Predictions of a model fitted to DFT for real and hypothetical materials (not simulated directly)

[ML-r2SCAN] RbBa2(BO3)Cl2 [R32, no. 155]: max. thickness-mode k² = 0.30 %
[ML-r2SCAN] Mn3NiSb4O12 [P6_3mc, no. 186]: max. thickness-mode k² = 1.73 %